| Formula | Space group | System | Method | Remark | Result |
|---|---|---|---|---|---|
| Al4 Ba2 In1 Rh3 | P-4m2 | - | ML-DFT-r2SCAN | - | formation energy from the elements -0.6 eV/atom |
| amorphous Zn98Al2 oxynitride with 50% N | - | - | ML-r²SCAN+rVV10 | a learned potential made the glass | elastic modulus (E) 91 GPa |
| Pd2Pb | Pnma | (110) surface | ML-DFT-r2SCAN | - | WF 4.3 eV |
| TbV2 | Fd-3m | (100) surface | ML-DFT-r2SCAN | - | WF 3.1 eV |
| Ag1 Fe1 Ga1 S2 Sb1(100) | Imm2 | - | ML-DFT-r2SCAN | - | E_surf 0.4 J/m2 |
| BaGe2P2 | P42mc | Si on P's site | ML-DFT-HSE06 | further charges may be stable | (1−/0) level relative to the valence band maximum 0.5 eV |
| Ru1 Sn1 Y1 Zn5 | Cmmm | - | ML-DFT-r2SCAN | - | formation energy from the elements -0.3 eV/atom |
| Np1 O4 Rb2 Zr1 | P2/m | - | ML-r²SCAN+rVV10 | - | formation energy from the elements -2.7 eV/atom |
| Ga1 O3 Ti1 | P-31m | - | ML-HSE06+D3 | - | predicted E_gap 3.3 eV |
| F5 K1 O10 Sr12 | P4/mmm | - | ML-DFT-r2SCAN | - | B0 71 GPa |
| HfF4·3H2O(101) | P-1 | - | ML-r²SCAN+rVV10 | - | ionisation energy 8.6 eV |
| YNi/SiGe(110) contact | - | - | ML-r²SCAN with HSE06 band edges | this method failed a lab check | φBn 0.6 eV |